I at the O position (I_{O}) in rhombohedral MoIn₆O₁₂ (space group R-3) was studied in an ML model of the study of a defect (r2SCAN, against HSE06's band edges, with one trapped carrier's self-interaction removed) (remark: further charges may be stable), where its E_form (mid-gap Fermi level, growth conditions favoring the defect) equals 1.65 eV.

the junction between BaSnO₃ and Pb₀.₅Sr₀.₅ZrO₃, strained to Sr₀.₅Ca₀.₅HfO₃ (001) was studied in an ML model of a dielectric-dependent hybrid + SOC (remark: this method failed a lab check), where its hole barrier from BaSnO₃ into Sr₀.₅Pb₀.₅ZrO₃ equals -1.57 eV.

Within ML-r²SCAN, WNiGe (space group P-62m) is found to have a resistivity ρ at 300 K of 89 μΩ·cm.

Pu2Ga (space group P63/mmc) was studied in ML-r²SCAN, where its predicted energy band gap equals 0.00 eV.

Within ML-r²SCAN, monoclinic K₃Cs₃B₂Sb₄ (space group C2/m) (temperature: 300) is found to have an isotope-pure κ_ph at T = 300 K, averaged over directions (BTE, r2SCAN) of 0.32 W/(m K).

Pm-3n V3Sn(110) on Fd-3m Ge(110) was studied in ML-r2SCAN+rVV10 (remark: this method failed a lab check), where its work of separation W_sep equals 4.32 J m-2.

Within ML-r2SCAN with HSE06 band edges, an O vacancy (V_{O}) in bixbyite Ga₂O₃ (under the most favorable growth conditions for the defect) (remark: further charges may be stable) is found to have a ΔH_f (E_F = E_VBM + E_g/2) of -0.36 eV.

Ba2PdAs2 (space group C2/m) was studied in ML-r2SCAN+rVV10, where its shear modulus equals 26.2 GPa.

The (0001) surface of TiMn6Ge6 (space group P6/mmm) was studied in ML-RPBE, where its ΔE_H (RPBE) equals -0.59 eV.

the (221) cubic Pd₂In₃K₁₅Se₁₅ surface (space group Pm-3m) was studied in ML-r2SCAN+rVV10, where its γ_surf equals 0.40 J m-2.

Within ML-r2SCAN+rVV10, a neutral Cd vacancy (V_{Cd}) in rhombohedral Ga₄CdAs₄Se (space group R3m) (Cd-rich chemical potentials) is found to have a defect formation enthalpy ΔH_f of 2.02 eV.

Within ML-r2SCAN+rVV10, the C40-structured NbSi₂(0001)–Re(0001) interface (remark: this method failed a lab check) is found to have a work of separation W_sep of 5.14 J m-2.

Within ML-r²SCAN, the (310) tetragonal Sn₂Rh₄Sr surface (space group I4/mcm) is found to have a workfunction of 3.96 eV.

Within ML-r²SCAN, Mn2Fe2Rh5Hg3 (space group I-4m2) is found to have a compression modulus of 133 GPa.

the (100) monoclinic TaTe₂I₂ surface (space group C2/m) was studied in ML-r2SCAN+rVV10, where its γ_surf equals 0.16 J m-2.

hexagonal Li₃N₂Pd₆ (space group P6/mmm) was studied in ML-r²SCAN, where its r2SCAN plasma frequency equals 3.65 eV.

Within ML-r²SCAN, monoclinic Zn₄Y₃LiNa₂Te₁₀ (space group P2₁/c) is found to have an electronic part of the relative permittivity at the r²SCAN level of 7.50.

non-crystalline S₁₀Si₁₁Se₇₉ was studied in an ML model of a learned potential, where its volumetric mass density equals 3.56 g cm⁻³.

Within ML-r2SCAN+rVV10 with HSE06 band edges, the lithium niobate-structured LiTaO₃(10−10)–Ta(110) interface is found to have a φ_Bn of 0.84 eV.

Within ML-r²SCAN, monoclinic BaNi₈Ge₃Pt₄ (space group C2/m) is found to have a predicted energy band gap of 0.00 eV.

Within ML-r2SCAN+rVV10, monolayer GaSe contacted by Re(0001) is found to have a work per unit area to rigidly separate the interface of 1.00 J m-2.

KVAl7O14H5 (space group R3m) was studied in ML-r²SCAN, where its clamped-ion dielectric permittivity ε(∞) equals 3.13.

The (001) surface of Sc3Mg4Pd4 (space group Immm) was studied in ML-r²SCAN, where its workfunction equals 3.30 eV.

YLuO3/CaZr0.5Ti0.5O3 on KTaO3(001) was studied in an ML model of a dielectric-dependent hybrid + SOC (remark: this method failed a lab check), where its hole barrier from YLuO₃ into CaZr₀.₅Ti₀.₅O₃ equals 0.68 eV.